Rough figures, taken from calculations and perturbed at random

hexagonal GaN, C at the Ga position adjacent to F in an interstitial position
functional: approximate HSE06
remark: C_Ga–F_i can rearrange into a lower defect
E(+/0) - E_VBM: 0.55 eV